compound & symmetry & system & theory & remark & result \\
\hline
junction between La$_{0.5}$Bi$_{0.5}$Al$_{0.5}$Sc$_{0.5}$O$_{3}$ and LaAl$_{x}$Y$_{1-x}$O$_{3}$ (x = 0.5) (substrate: KTaO$_{3}$(001)) & - & - & an ML model of a dielectric-dependent hybrid+SOC & this method failed a lab check & conduction band lineup (LaAl$_{0.5}$Y$_{0.5}$O$_{3}$ measured from La$_{0.5}$Bi$_{0.5}$Al$_{0.5}$Sc$_{0.5}$O$_{3}$) 2.18 eV \\
lithium calcium platinum oxide (LiCa$_{7}$Pt$_{24}$O$_{48}$) & Cmmm & (010) facet & ML-DFT-r2SCAN & - & surface energy γ 1.47 J/m2 \\